La2ZrO5 (space group Pmmn) by ML-HSE => predicted band gap in the presence of spin-orbit coupling 4.8 eV
triclinic Cu15Cd8NbSi8Se24S8 (space group P1) by ML-HSEsol => predicted band gap in the presence of spin-orbit coupling 1.5 eV
monoclinic barium calcium cadmium phosphide Ba2CaCd2P4 (space group C2/m) by ML-LAK => predicted band gap in the presence of spin-orbit coupling 0.7 eV
WMoOsB (space group Cmc21) by ML-r²SCAN => predicted band gap in the presence of spin-orbit coupling 0.0 eV